Surrogate-model predictions (not calculations):

| Compound | Method | Remark | Zero-frequency dielectric constant |
|---|---|---|---|
| amorphous Nb45Te55 | ML-r²SCAN | a learned potential made the glass | 20.0 |
| amorphous Ge48Sb19Se33 | ML-r²SCAN | a learned potential made the glass | 25.0 |
| amorphous Bi0.48Si0.35Ti0.17O1.76 | ML-r²SCAN | a learned potential made the glass | 17.5 |
| amorphous Al0.54Ti0.35La0.11O1.675 | ML-r²SCAN | a learned potential made the glass | 16.3 |